Estimates for ideal, clean interfaces

Calculations on tetragonal Bi₂O₂Se(112) deposited on trigonal MgBr₂(0001) with estimated r2SCAN+rVV10 yield an ideal work of separation of 0.25 J/m^2. With estimated r2SCAN+rVV10, we obtain for Fd-3m HfMo2(110) on Pm-3m AuZn(110) an ideal work of separation of 3.89 J/m^2. With estimated r2SCAN+rVV10, we obtain for P-3m1 Ba5Nb4O15(0001) on R-3 ZnTiO3(0001) an ideal work of separation of 1.26 J/m^2. With estimated r2SCAN+rVV10, we obtain for monoclinic ZrTe₃(001) deposited on cubic Ti₂C(100) an ideal work of separation of 2.05 J/m^2. Calculations on rhombohedral MoB₂(101̄4) deposited on orthorhombic Na₂PtO₂(011) with estimated r2SCAN+rVV10 (remark: this method failed a lab check: work of separation) yield an ideal work of separation of 0.97 J/m^2. With estimated r2SCAN+rVV10, we obtain for B2 YbIn(110) deposited on cubic TaN(100) an ideal work of separation of 1.9 J/m^2. With estimated r2SCAN+rVV10, we obtain for body-centered cubic W(110) deposited on tetragonal CuInS₂(103) (remark: this method failed a lab check: work of separation) an ideal work of separation of 2.6 J/m^2. Calculations on Nb(110) on RuO2(110) (rutile structure) with estimated r2SCAN+rVV10 (remark: this method has passed no lab check, and failed one on pairs that react) yield an ideal work of separation of 4.5 J/m^2. Calculations on cubic SnF₃(111) deposited on rhombohedral B₆As(0001) with estimated r2SCAN+rVV10 yield an ideal work of separation of 1.89 J/m^2. Calculations on cubic MgAl₂O₄(110) deposited on cubic GaP(110) with estimated r2SCAN+rVV10 yield an ideal work of separation of 1.13 J/m^2. With estimated r2SCAN+rVV10, we obtain for Mo(110) on WB(112) (α-MoB structure) (remark: this method has passed no lab check, and failed one on pairs that react) an ideal work of separation of 5.01 J/m^2. With estimated r2SCAN+rVV10, we obtain for orthorhombic PtGe₂(010) deposited on tetragonal PdHg(110) an ideal work of separation of 1.87 J/m^2. With estimated r2SCAN+rVV10, we obtain for R-3m RbHoSe2(10-14) on P63/mmc Na3Sb(0001) an ideal work of separation of 0.5 J/m^2. With estimated r2SCAN+rVV10, we obtain for tetragonal TaP(001) deposited on rhombohedral BaTiF₆(011̄2) (remark: this method failed a lab check: work of separation) an ideal work of separation of 1.33 J/m^2. With estimated r2SCAN+rVV10, we obtain for cubic Mo₃Si(110) deposited on tetragonal ZnSnP₂(110) (remark: this method failed a lab check: work of separation) an ideal work of separation of 3.13 J/m^2. With estimated r2SCAN+rVV10, we obtain for 3C-Ag(100) deposited on orthorhombic Sb₂Se₃(101) (remark: this method failed a lab check: work of separation) an ideal work of separation of 0.8 J/m^2. Calculations on α-Li₃N(101̄0) deposited on orthorhombic ZnAs(100) with estimated r2SCAN+rVV10 yield an ideal work of separation of 0.74 J/m^2. Calculations on cubic PtAl(110) deposited on cubic Sc₂O₃(110) with estimated r2SCAN+rVV10 (remark: this method failed a lab check: work of separation) yield an ideal work of separation of 2.13 J/m^2. With estimated r2SCAN+rVV10, we obtain for hexagonal Ti₂GaC(0001) deposited on monoclinic BaBiO₃(111) (remark: this method failed a lab check: work of separation) an ideal work of separation of 5.03 J/m^2. Calculations on bcc Cs(100) deposited on hexagonal PtSb(101̄0) with estimated r2SCAN+rVV10 yield an ideal work of separation of 1.16 J/m^2. With estimated r2SCAN+rVV10, we obtain for orthorhombic Pt₂Ge₃(100) deposited on cubic MgPd(100) an ideal work of separation of 3.04 J/m^2. Calculations on CaMoO₄(112) (scheelite structure) covered by Ca(001) with estimated r2SCAN+rVV10 (remark: this method failed a lab check: a work of adhesion's change between two substrates) yield an ideal work of separation of 1.59 J/m^2. With estimated r2SCAN+rVV10, we obtain for δ-TaNi₃(010) deposited on cubic MgPd(100) an ideal work of separation of 3.81 J/m^2. Calculations on P4132 Nb3Al2C(110) on Fm-3m KH(110) with estimated r2SCAN+rVV10 (remark: this method failed a lab check: work of separation) yield an ideal work of separation of 1.2 J/m^2. With estimated r2SCAN+rVV10, we obtain for cubic LaSe(100) deposited on cubic YPd₃(100) an ideal work of separation of 2.49 J/m^2. Calculations on BeO(112̄0) (wurtzite structure) covered by Ce(001) with estimated r2SCAN+rVV10 (remark: this method failed a lab check: a work of adhesion's change between two substrates) yield an ideal work of separation of 1.27 J/m^2. Calculations on cubic TiC(100) deposited on cubic Ag₂O(100) with estimated r2SCAN+rVV10 (remark: this method failed a lab check: work of separation) yield an ideal work of separation of 2.16 J/m^2. With estimated r2SCAN+rVV10, we obtain for Fm-3m Rb2Se(111) on P63/mmc BaNiO3(10-10) an ideal work of separation of 0.7 J/m^2. Calculations on Cu3Au-type VIr₃(111) deposited on hexagonal close-packed Os(101̄1) with estimated r2SCAN+rVV10 yield an ideal work of separation of 5.85 J/m^2. Calculations on P4/nmm NaMgAs(101) on P-62m SrP(10-10) with estimated r2SCAN+rVV10 yield an ideal work of separation of 0.89 J/m^2. With estimated r2SCAN+rVV10, we obtain for hexagonal Pm(0001) deposited on Td-TaIrTe₄(001) an ideal work of separation of 1.96 J/m^2. Calculations on tetragonal ZrH₂(101) deposited on trigonal ZrTe₂(0001) with estimated r2SCAN+rVV10 yield an ideal work of separation of 0.69 J/m^2.